Estimated by a model fitted to DFT

Compound & Theory & Remark & Work of separation [J/m²] \\
\hline
hexagonal Tb (10$\bar{1}$0) deposited on hexagonal Al$_{5}$C$_{3}$N (0001) & ML-estimated r²SCAN+rVV10 & this method failed a lab check: work of separation & 1.9 \\
orthorhombic InSbS$_{3}$ (001) deposited on stannite-type Ag$_{2}$ZnSnS$_{4}$ (110) & ML-estimated r²SCAN+rVV10 & - & 0.3 \\
orthorhombic YGe (111) deposited on 1T-PtTe$_{2}$ (0001) & ML-estimated r²SCAN+rVV10 & - & 1 \\
β-BeO$_{2}$H$_{2}$ (001) deposited on trigonal HfSe$_{2}$ (0001) & ML-estimated r²SCAN+rVV10 & - & 0.2 \\
tetragonal TiH$_{2}$ (101) deposited on tetragonal CuGaSe$_{2}$ (101) & ML-estimated r²SCAN+rVV10 & this method failed a lab check: work of separation & 1 \\
Fe (110)–W$_{5}$Si$_{3}$ (101) interface & ML-estimated r²SCAN+rVV10 & this method has passed no lab check, and failed one on pairs that react & 4.6 \\
P63/mcm Zr5Al3C(10-10) on F-43m ZnSe(110) & ML-estimated r²SCAN+rVV10 & this method failed a lab check: work of separation & 1.6 \\
cubic LaRh$_{2}$ (110) deposited on B2 ThTe (110) & ML-estimated r²SCAN+rVV10 & - & 3.2 \\